Rough figures, taken from calculations and perturbed at random

At the approximate HSE06 level, Sr at a Hf site in monoclinic HfO2 [P21/c] (remark: the host may rearrange around Sr_Hf(0)) shows an energy of the 0/-2 transition below the conduction band bottom of 4.33 eV.

According to approximate HSE06, Si vacancy in silicon has a thermodynamic +2/+1 level above the valence band of 0.29 eV.

At the approximate HSE06 level, the B_C-B_Si complex in beta-SiC shows a ε(-1/-2) − E_V of 1.16 eV.

At the approximate HSE06 level, the Be_Al-C_As complex in zinc-blende AlAs shows a fixed-charge binding energy (q = -2) of -0.69 eV.